Surrogate-model predictions

Compound, Symmetry, System, Theory, Remark, Transition level for -2/-3 relative to the VBM [eV]
polar orthorhombic HfO2, Pca21, nitrogen at an oxygen site beside a Mn_Hf substitution, ML-HSE06, shallow levels aren't counted, 3.57